Surrogate-model predictions

{"formula": "rock-salt MgO", "case": "N on O's site next to S on O's site", "xc": "ML-HSE06", "remark": "shallow levels aren't counted", "charge transition level (+3/+2) below the conduction band minimum [eV]": 5.8}
{"formula": "4H-SiC", "case": "Ge on C's site next to interstitial C", "xc": "ML-estimated HSE06", "remark": "shallow levels aren't counted", "energy of the 0/-1 transition above the valence band top [eV]": 2.66}
{"formula": "rutile SnO2", "sg": "P42/mnm", "case": "nearest-neighbor pair of Sb in place of one Sn atom and a Fe_Sn substitution", "xc": "ML-estimated HSE06", "remark": "shallow levels aren't counted", "+2/+1 thermodynamic level below the CBM [eV]": 2.25}
{"formula": "ZrSiO4", "sg": "I41/amd", "case": "Fe at an interstitial site paired with Ga on the O sublattice at nearest-neighbour distance", "xc": "ML-predicted HSE06", "fixed-charge binding energy for Ga_O(+3) + Fe_i(+1) → Ga_O–Fe_i(+4) [eV]": -0.36}
{"formula": "α-Al2O3", "case": "F_i-O_i complex", "xc": "ML-HSE06", "remark": "shallow levels aren't counted", "ε(0/-1) above the valence band maximum [eV]": 2.07}
{"formula": "alpha-quartz SiO2", "case": "Se on the O sublattice immediately neighbouring the O monovacancy", "xc": "ML-estimated HSE06", "remark": "shallow levels aren't counted", "ε(0/-1) − E_V [eV]": 7.38}
{"formula": "CdTe", "sg": "F-43m", "case": "interstitial Au diffusion, zinc-blende, charge +1", "xc": "estimated r2SCAN", "diffusion barrier [eV]": 0.49}
{"formula": "β-Si3N4", "case": "niobium at a silicon site paired with a rhenium atom occupying a silicon site", "xc": "ML-estimated HSE06", "stabilization energy of the pair in Nb_Si(+1) + Re_Si(+1) → Nb_Si–Re_Si(+2) [eV]": -0.24}
{"formula": "cubic Sc2O3", "sg": "Ia-3", "case": "substitutional S on the O site and Cl at a site normally held by O side by side", "xc": "surrogate HSE06", "remark": "shallow levels aren't counted", "ε(0/-1) above the valence band maximum [eV]": 5.31}
{"formula": "HfO2", "sg": "Pca21", "case": "nearest-neighbor pair of a Cr atom at an interstitial site and substitutional Si on the O sublattice", "xc": "ML-estimated HSE06", "charge-conserving binding energy for Si_O(-2) + Cr_i(0) → Si_O–Cr_i(-2) [eV]": 1.05}
{"formula": "cubic Y2O3", "sg": "Ia-3", "case": "Si on Y's site next to interstitial vanadium (V, which isn't a vacancy)", "xc": "ML-predicted HSE06", "remark": "shallow levels aren't counted", "transition level (2+/0) above Ev [eV]": 4.08}
{"formula": "SiGe, ordered as zinc blende (the real alloy is random)", "case": "Se-on-Ge substitution with As at a site normally held by Ge as its nearest neighbour", "xc": "estimated HSE06", "binding energy (attraction positive) for As_Ge(+1) + Se_Ge(0) → As_Ge–Se_Ge(+1) [eV]": 0.26}
{"formula": "ZnSe", "sg": "F-43m", "case": "vacancy-assisted Ge on Zn sites (with V_Zn) carrying total charge -2, zinc-blende", "xc": "ML-predicted r2SCAN", "hopping barrier for long-range diffusion [eV]": 1.62}
{"formula": "c-Si", "case": "interstitial Na paired with an extra, interstitial Ni atom", "xc": "ML-HSE06", "charge-conserving binding energy for Na_i(+1) + Ni_i(0) → Na_i–Ni_i(+1) [eV]": 0.06}
{"formula": "diamond", "case": "Au on C's site next to O on C's site", "xc": "surrogate HSE06", "binding energy for all-neutral constituents [eV]": 5.13}
{"formula": "B4 ZnO", "case": "Mo substituting for Zn adjacent to substitutional Hf on the Zn site", "xc": "surrogate HSE06", "remark": "shallow levels aren't counted", "location of ε(+4/+3) above the valence band edge [eV]": 0.96}
{"formula": "zinc-blende InP", "case": "Na occupying one In site immediately neighbouring a single In atom replacing P", "xc": "ML-estimated HSE06", "neutral-state association energy [eV]": 2.26}
{"formula": "wurtzite AlN", "sg": "P63mc", "case": "As_N-Fe_Al pair", "xc": "ML-HSE06", "charge-conserving binding energy for As_N(0) + Fe_Al(-1) → As_N–Fe_Al(-1) [eV]": 0.52}
{"formula": "Cu", "sg": "Fm-3m", "case": "S migration by the vacancy mechanism, fcc, on Cu's site, paired with a vacancy of Cu", "xc": "surrogate r2SCAN", "migration barrier [eV]": 0.75}
{"formula": "LaAlO3", "sg": "R-3c", "case": "interstitial Fe diffusion, rhombohedral, charge 0", "xc": "ML-predicted HSE06", "migration enthalpy [eV]": 1.23}
{"formula": "bixbyite In2O3", "case": "one Ge atom in place of a host In atom with the Na interstitial as its nearest neighbour", "xc": "surrogate HSE06", "binding energy (positive if they attract) (between neutral defects) [eV]": -0.17}
{"formula": "ZrO2", "sg": "P42/nmc", "case": "Ga_Zr with a neighbouring V_Zr [-5], tetragonal", "xc": "ML-estimated r2SCAN", "energy barrier for diffusion (excluding formation) [eV]": 2.52}
{"formula": "bulk 2H-MoS2", "case": "complex of a Ca atom occupying a Mo site and substitutional K on the Mo sublattice", "xc": "ML-predicted HSE06", "remark": "shallow levels aren't counted", "transition level above valence band (-1/-2) [eV]": 0.84}
{"formula": "InGaZnO4", "sg": "P2/m", "case": "Mn on Ga's site next to N on O's site, an ordered alloy", "xc": "estimated HSE06", "remark": "shallow levels aren't counted", "transition level for +1/0 relative to the VBM [eV]": 1.38}
{"formula": "HfZrO4", "sg": "Pc", "case": "Ge_Zr-Ti_Zr complex, an ordered alloy", "xc": "ML-predicted HSE06", "remark": "shallow levels aren't counted", "thermodynamic charge transition level (-1/-3) from the valence band [eV]": 4.27}
{"formula": "ZnTe", "sg": "F-43m", "case": "complex of Na substituting for Zn and Hf on the Zn sublattice at nearest-neighbour separation", "xc": "ML-estimated HSE06", "binding energy (positive if they attract) (Hf_Zn(+2) + Na_Zn(-1) → Hf_Zn–Na_Zn(+1)) [eV]": 0.65}
{"formula": "diamond-cubic Ge", "sg": "Fd-3m", "case": "Li_i defect in the first coordination shell of the Bi_Ge substitutional defect", "xc": "surrogate HSE06", "remark": "shallow levels aren't counted", "transition level above valence band (+2/0) [eV]": 0.58}
{"formula": "wurtzite GaN", "case": "nearest-neighbor pair of an extra, interstitial Be atom and a vacancy on the N site", "xc": "surrogate HSE06", "binding energy (positive if they attract) (between neutral defects) [eV]": 2.69}
{"formula": "anatase TiO2", "sg": "I41/amd", "case": "Co_i-Co_i pair", "xc": "ML-estimated HSE06", "binding energy for E_F pinned at the host's own trapped hole's level [eV]": -0.6}
{"formula": "hexagonal La2O3", "sg": "P-3m1", "case": "single Ga atom replacing La and a vacant O site on neighbouring sites", "xc": "estimated HSE06", "energy released by the reaction Ga_La(0) + v_O(+2) → Ga_La–v_O(+2) [eV]": 0.61}
{"formula": "Ru", "sg": "P63/mmc", "case": "W_Ru-V_Ru pair, hcp", "xc": "surrogate r2SCAN", "migration barrier [eV]": 2.41}
{"formula": "zinc-blende BN", "case": "Si-on-N substitution directly beside one C atom in place of a host N atom", "xc": "surrogate HSE06", "remark": "shallow levels aren't counted", "-1/-2 ionization level above the VBM [eV]": 3.34}